At the ML-r²SCAN+rVV10 level, triclinic CsGa₄K₂O₈Rb in P1, #1 (T = 300 K) shows a lattice thermal diffusivity of 0.5 mm²/s.
According to ML-r²SCAN+U, rhombohedral FeO₃P in R3c, #161 (T = 300 K) has a lattice thermal diffusivity of 2.1 mm²/s.
At the ML-r2SCAN level, Ag4Ge4TeS3 in Pnma (at 300 K) shows a lattice thermal diffusivity of 0.33 mm²/s.
At the ML-r²SCAN+U level, triclinic AgGaO₁₂Ru₄Zn₂ in P1̄, #2 (T = 300 K) shows a lattice thermal diffusivity of 1.9 mm²/s.
At the ML-r²SCAN+rVV10 level, monoclinic InSiTe₃ in P2₁/c, #14 (T = 300 K) shows a lattice thermal diffusivity of 0.8 mm²/s.
According to ML-r2SCAN, rock-salt LuN (T = 300 K) has a lattice thermal diffusivity of 12 mm²/s.
According to ML-r2SCAN, orthorhombic Be₂Cd₂K₂O₁₁Si₃ in Imma, #74 (T = 300 K) has a lattice thermal diffusivity of 0.9 mm²/s.
According to ML-r²SCAN+U, tetragonal MnO₆TiTm₂ in P4/mmm, #123 (T = 300 K) has a lattice thermal diffusivity of 1.3 mm²/s.
According to ML-r²SCAN+U, rhombohedral Na₂O₄Rb₂Ti in R3̄, #148 (T = 300 K) has a lattice thermal diffusivity of 0.8 mm²/s.
At the ML-r²SCAN+rVV10 level, monoclinic Hf₂S₁₀Sn₃ in C2/m, #12 (T = 300 K) shows a lattice thermal diffusivity of 2.6 mm²/s.
According to ML-r2SCAN, tetragonal AgMn₂NbS₄ in P4̄2m, #111 (T = 300 K) has a lattice thermal diffusivity of 1.2 mm²/s.
According to ML-r²SCAN+U, ScSnSbO6 in P42nm (at 300 K) has a lattice thermal diffusivity of 9 mm²/s.
According to ML-r²SCAN+rVV10, Ca4As2Se in Fd-3m (at 300 K) has a lattice thermal diffusivity of 3.1 mm²/s.
According to ML-r2SCAN, orthorhombic HgS₃Sn in C222₁, #20 (T = 300 K) has a lattice thermal diffusivity of 0.5 mm²/s.
According to ML-r2SCAN, orthorhombic CaGa₂Se₄ in Cccm, #66 (T = 300 K) has a lattice thermal diffusivity of 1.4 mm²/s.
At the ML-r²SCAN+rVV10 level, monoclinic Bi₂Ga₁₀OTe₁₈Tl₂ in C2, #5 (T = 300 K) shows a lattice thermal diffusivity of 0.33 mm²/s.
At the ML-r2SCAN level, tetragonal FeGa₂Nb₂Ni in I4̄2d, #122 (T = 300 K) shows a lattice thermal diffusivity of 7 mm²/s.
According to ML-r²SCAN+rVV10, tetragonal BaHgMg₂Se₄ in I4̄2m, #121 (T = 300 K) has a lattice thermal diffusivity of 0.8 mm²/s.
According to ML-r2SCAN, monoclinic O₈Si₃Zn₂ in C2/m, #12 (T = 300 K) has a lattice thermal diffusivity of 4 mm²/s.
At the ML-r²SCAN+rVV10 level, Tm2S3 in C2/m (at 300 K) shows a lattice thermal diffusivity of 2.6 mm²/s.
According to ML-r2SCAN, rhombohedral LaO₈RbSe₂ in R3̄, #148 (T = 300 K) has a lattice thermal diffusivity of 0.5 mm²/s.
At the ML-r2SCAN level, Ca3Zr2ZnO8 in R3 (at 300 K) shows a lattice thermal diffusivity of 1.1 mm²/s.
According to ML-r2SCAN, orthorhombic Na₂O₁₂P₄Pb in Ima2, #46 (T = 300 K) has a lattice thermal diffusivity of 0.5 mm²/s.
According to ML-r²SCAN+rVV10, triclinic C₃CdEr₂Mo₃S₇ in P1̄, #2 (T = 300 K) has a lattice thermal diffusivity of 0.9 mm²/s.
According to ML-r2SCAN, monoclinic F₆HfMg in P2₁/c, #14 (T = 300 K) has a lattice thermal diffusivity of 1.0 mm²/s.
According to ML-r²SCAN+rVV10, orthorhombic GdMnRbSe₃ in Cmcm, #63 (T = 300 K) has a lattice thermal diffusivity of 1.1 mm²/s.
According to ML-r²SCAN+rVV10, cubic As₂Ca₄S in Fd3̄m, #227 (T = 300 K) has a lattice thermal diffusivity of 3.2 mm²/s.
At the ML-r²SCAN+U level, Sr2Po3MoO11 in P-1 (at 300 K) shows a lattice thermal diffusivity of 0.6 mm²/s.
According to ML-r²SCAN+U, cubic Ba₂MnO₆Ti in Fm3̄m, #225 (T = 300 K) has a lattice thermal diffusivity of 3.4 mm²/s.
At the ML-r2SCAN level, orthorhombic AlErS₃ in Pnma, #62 (T = 300 K) shows a lattice thermal diffusivity of 1.4 mm²/s.
According to ML-r2SCAN, orthorhombic BaLa₂O₄ in Pnma, #62 (T = 300 K) has a lattice thermal diffusivity of 1.0 mm²/s.
At the ML-r2SCAN level, monoclinic Ge₂P₃Sb in Cc, #9 (T = 300 K) shows a lattice thermal diffusivity of 7 mm²/s.